## C2/m SrBi2O4(100) on I-42d SiO2(100), fit 2
ML-r2SCAN+rVV10 with HSE06 band edges results
valence band discontinuity ΔE_v (positive if higher in SrBi2O4): 2.9 eV

## P41212 TeO2(100) on P4/nmm SmSF(001)
ML-r2SCAN+rVV10 with HSE06 band edges results
remark: 4f levels left out
valence band discontinuity ΔE_v (positive if higher in TeO2): -0.1 eV

## BaTiO3 (010) [Amm2] on a WSe2 (0001) [P63/mmc] substrate
ML-r2SCAN+rVV10 with HSE06 band edges results
valence band discontinuity ΔE_v (positive if higher in BaTiO3): -2.0 eV

## NbFeSb (110) [F-43m] on a LaSeF (10-10) [P63/mmc] substrate
ML-r2SCAN+rVV10 with HSE06 band edges results
valence band discontinuity ΔE_v (positive if higher in NbFeSb): 1.4 eV

## P4/nmm LaSF(001) on P63/mmc Li3As(10-10)
ML-r2SCAN+rVV10 with HSE06 band edges results
valence band discontinuity ΔE_v (positive if higher in LaSF): -2.3 eV

## NaCl (110) [Fm-3m] on a Dy2O2Te (103) [I4/mmm] substrate, fit 2
ML-r2SCAN+rVV10 with HSE06 band edges results
remark: 4f levels left out
valence band discontinuity ΔE_v (positive if higher in NaCl): -4.2 eV

## CdCl2 (0001) [R-3m] on a BeO (0001)A [P63mc] substrate
ML-r2SCAN+rVV10 with HSE06 band edges results
valence band discontinuity ΔE_v (positive if higher in CdCl2): -0.8 eV

## Fm-3m RbF(100) on R-3c Al2O3(0001)
ML-r2SCAN+rVV10 with HSE06 band edges results
valence band discontinuity ΔE_v (positive if higher in RbF): -1.8 eV

## F-43m GaAs(100) on P21/c As2S3(010)
ML-r2SCAN+rVV10 with HSE06 band edges results
valence band discontinuity ΔE_v (positive if higher in GaAs): 1.6 eV

## AgAlS2 (101) [I-42d] on a Na3P (0001) [P63/mmc] substrate, fit 3
ML-r2SCAN+rVV10 with HSE06 band edges results
valence band discontinuity ΔE_v (positive if higher in AgAlS2): -1.6 eV

## CaSO4 (001) [Cmcm] on a MoSe2 (0001) [P63/mmc] substrate
ML-r2SCAN+rVV10 with HSE06 band edges results
valence band discontinuity ΔE_v (positive if higher in CaSO4): -3.0 eV

## P-4m2 InGaSb2(100) [zincblende (110)] on I-42d CuAlS2(110)
ML-r2SCAN+rVV10 with HSE06 band edges results
valence band discontinuity ΔE_v (positive if higher in InGaSb2): 1.3 eV

## F-43m TmNiSb(110) on Pnma GeS(001)
ML-r2SCAN+rVV10 with HSE06 band edges results
remark: 4f levels left out
valence band discontinuity ΔE_v (positive if higher in TmNiSb): 0.5 eV

## Pbcm PbO(100) on R3m InGaZnO4(11-20)
ML-r2SCAN+rVV10 with HSE06 band edges results
valence band discontinuity ΔE_v (positive if higher in PbO): 0.9 eV

## Pna21 BiInO3(100) on Immm RbO(001), fit 2
ML-r2SCAN+rVV10 with HSE06 band edges results
valence band discontinuity ΔE_v (positive if higher in BiInO3): -2.4 eV

## CaMg2Sb2 (0001) [P-3m1] on an AlInP2 (100) [P-4m2] [zincblende (110)] substrate
ML-r2SCAN+rVV10 with HSE06 band edges results
valence band discontinuity ΔE_v (positive if higher in CaMg2Sb2): 0.7 eV

## BeF2 (10-10) [P3121] on a Mg2Sn (111) [Fm-3m] substrate
ML-r2SCAN+rVV10 with HSE06 band edges results
valence band discontinuity ΔE_v (positive if higher in BeF2): -7.2 eV

## SrF2 (110) [Fm-3m] on a Sr2Sn (001) [Pnma] substrate
ML-r2SCAN+rVV10 with HSE06 band edges results
valence band discontinuity ΔE_v (positive if higher in SrF2): -7.2 eV

## BaTe (100) [Fm-3m] on a TeO3 (01-12) [R-3c] substrate
ML-r2SCAN+rVV10 with HSE06 band edges results
valence band discontinuity ΔE_v (positive if higher in BaTe): 2.6 eV

## SrCaSn (001) [Pnma] on a ZrS2 (0001) [P-3m1] substrate
ML-r2SCAN+rVV10 with HSE06 band edges results
valence band discontinuity ΔE_v (positive if higher in SrCaSn): 1.4 eV

## I41/amd GdVO4(100) on Pa-3 MgTe2(110)
ML-r2SCAN+rVV10 with HSE06 band edges results
remark: 4f levels left out
valence band discontinuity ΔE_v (positive if higher in GdVO4): -3.7 eV

## CaCN2 (01-12) [R-3m] on an YTaO4 (001) [P2/c] substrate
ML-r2SCAN+rVV10 with HSE06 band edges results
valence band discontinuity ΔE_v (positive if higher in CaCN2): 2.0 eV

## SrZrO3 (001) [Pnma] on an AgInSe2 (110) [I-42d] substrate, fit 2
ML-r2SCAN+rVV10 with HSE06 band edges results
valence band discontinuity ΔE_v (positive if higher in SrZrO3): -2.3 eV

## NdAlO3 (11-20) [R-3c] on a NaF (100) [Fm-3m] substrate, fit 2
ML-r2SCAN+rVV10 with HSE06 band edges results
remark: 4f levels left out
valence band discontinuity ΔE_v (positive if higher in NdAlO3): 2.6 eV

## Pb2ZrTiO6 (110) [I4mm] [perovskite (100)] on a Si (110) [Fd-3m] substrate, fit 2
ML-r2SCAN+rVV10 with HSE06 band edges results
valence band discontinuity ΔE_v (positive if higher in Pb2ZrTiO6): -2.2 eV

## InSe (0001) [P-6m2] on a ZrO2 (100) [Pca21] substrate
ML-r2SCAN+rVV10 with HSE06 band edges results
valence band discontinuity ΔE_v (positive if higher in InSe): 2.6 eV

## HfGeTe4 (010) [Cmc21] on a SiSe2 (010) [Ibam] substrate, fit 2
ML-r2SCAN+rVV10 with HSE06 band edges results
valence band discontinuity ΔE_v (positive if higher in HfGeTe4): 1.7 eV

## CsAu (110) [Pm-3m] on a ZnSnAs2 (110) [I-42d] substrate, fit 2
ML-r2SCAN+rVV10 with HSE06 band edges results
valence band discontinuity ΔE_v (positive if higher in CsAu): -0.4 eV

## SrCl2 (110) [Fm-3m] on a Cu3VSe4 (110) [P-43m] substrate
ML-r2SCAN+rVV10 with HSE06 band edges results
valence band discontinuity ΔE_v (positive if higher in SrCl2): -3.0 eV

## P63/mmc BaAgSb(0001) on F-43m CuI(110)
ML-r2SCAN+rVV10 with HSE06 band edges results
valence band discontinuity ΔE_v (positive if higher in BaAgSb): 2.1 eV

## Fm-3m K2S(111) on R-3m TlErS2(0001)
ML-r2SCAN+rVV10 with HSE06 band edges results
remark: 4f levels left out
valence band discontinuity ΔE_v (positive if higher in K2S): -0.7 eV

## Bi2O2S (021) [Pnnm] on a CdAl2Te4 (001) [I-4] substrate, fit 3
ML-r2SCAN+rVV10 with HSE06 band edges results
valence band discontinuity ΔE_v (positive if higher in Bi2O2S): -0.9 eV